Source of all values: a machine-learned model estimating the named method's output, not calculations or measurements. Some random noise has been added.

Question: For the nearest-neighbour pair of Mn on the Ge sublattice and the Cr_Ge substitutional defect in SiGe, what is the binding energy (drop in energy from two distant neutral defects to one neutral pair) in ML-HSE06? Answer: 0.6 eV.
The ML-HSE06 functional places the neutral-pair binding energy (positive when the pair is more stable than its separate neutral parts) for one Na atom in place of a host Ge atom adjacent to Mg at a site normally held by Ge in Ge (Fd-3m) at 2.3 eV.
The ML-HSE06 total association energy (energy released when the vacancy and all dopants come together, all species neutral) for the Zn2In2V complex in silicon is 6.8 eV.
We report the ML-HSE06 defect-pair binding energy (all species neutral, positive for attraction) for Ba at a site normally held by Ge as a nearest neighbour of Li on the Ge sublattice in SiGe, ordered as zinc blende (the real alloy is random) as 1.93 eV.
Method: ML-HSE06; property: binding energy (separated minus paired, all defects neutral); structure: the nearest-neighbour configuration of one Mo atom in an interstitial position and Zr on a host lattice site in germanium; value: 1.84 eV.
The entry for Ga substituting for Si adjacent to interstitial Pd in SiGe, ordered as zinc blende (the real alloy is random) records the ML-HSE06 pair binding energy (energy of the isolated neutral defects minus that of the neutral pair) as 1.06 eV.
We report the ML-HSE06 binding energy (drop in energy from two distant neutral defects to one neutral pair) for a single B interstitial with Mn at an interstitial site as its nearest neighbour in SiGe, ordered as zinc blende (the real alloy is random) as about 2.5 eV.
For P substituting for Ge directly beside the Cr_i defect in Ge (Fd-3m), the ML-HSE06 pair binding energy (neutral charge states, negative if unbound) is about 0.59 eV.
The table lists the ML-HSE06 interstitial-to-cluster binding energy for the defect in Si (Fd-3m) made by adding an interstitial C atom to a vacancy with three C on neighbouring lattice sites (remark: all defects neutral) as 2.86 eV.
Checked the ML-HSE06 neutral-pair binding energy for Se occupying one Ge site directly beside substitutional Mn in Ge and got 1.87 eV.
The entry for an interstitial Hf atom added to a vacancy whose nearest neighbours include one Bi in silicon records the ML-HSE06 attachment energy (one extra neutral interstitial joining a neutral cluster, positive if bound) as about 2.7 eV.
